Machine-learning estimates, not calculations

The Ga interstitial directly beside the O_i defect in wurtzite GaN was studied in estimated HSE06 (remark: shallow levels aren't counted), where its +1/-1 level, VBM-referenced equals 2.99 eV.

The nearest-neighbour configuration of one Fe atom in place of a host Si atom and the S-on-N substitution in orthorhombic Si2N2O was studied in ML-predicted HSE06, where its reaction energy gain for Fe_Si(-2) + S_N(+1) → Fe_Si–S_N(-1) equals 2.52 eV.

Within estimated HSE06, a vacancy left by a missing N atom and the Fe_Al substitutional defect side by side in wurtzite AlN is found to have a binding energy for E_F pinned at mid-gap of 1.17 eV.

S on interstitial sites in charge state 0 in CaF2 [Fm-3m] (fluorite-type) was studied in ML-estimated HSE06, where its long-range migration barrier equals 0.72 eV.